Source of all values: a machine-learned model estimating the named method's output, not calculations or measurements. Some random noise has been added.

The short answer is that the surrogate hybrid DFT (HSE06) binding energy of the complex for neutral defects (> 0 is attractive) for the (Co_{Si}–Ag_{Si}) defect complex in diamond cubic Si (Fd-3m) is 0.24 eV.
The short answer is that the surrogate hybrid DFT (HSE06) complex binding energy (energy released on pairing) for neutral pair from neutral constituents for B at an interstitial site paired with substitutional Ru in Si is 2.7 eV.
When the selenium–manganese complex (Se$_{Ge}$–Mn$_{Ge}$) in zinc-blende SiGe (F$\bar{4}$3m, alloy in an ordered configuration) is treated with surrogate hybrid DFT (HSE06), the binding energy for neutral defects (positive = bound) is 1.9 eV.
For diamond cubic Si containing a single Ru interstitial attached to the dopant-decorated vacancy Zn2V, the neutral-interstitial binding energy at the surrogate hybrid DFT (HSE06) level of theory is 2.7 eV.
The surrogate hybrid DFT (HSE06) functional places the binding energy (positive if they attract) (between neutral defects) for a defect pair of La at the Ge position and Cd at the Si position (La_Ge–Cd_Si) in zinc-blende GeSi (chemically ordered alloy) at about 1.3 eV.
Result for the Pt_i defect bound to the vacancy-dopant cluster Ge3V in diamond cubic Si (Fd-3m), surrogate hybrid DFT (HSE06) level, sequential binding energy (energy with which the preformed neutral cluster holds one further neutral interstitial): about 4.4 eV.
